- SrCoC2O6 [P-1, No. 2]: ML-HSE06, on the structure from r2SCAN+U high-frequency relative permittivity 2.9